Surrogate-model predictions for real and hypothetical materials.

Calculations on CoCuNi3Rh5Se12 (F-43m) with ML-r2SCAN+rVV10 yield a vibrational Helmholtz energy A_vib at 600 K of -147 meV atom⁻¹.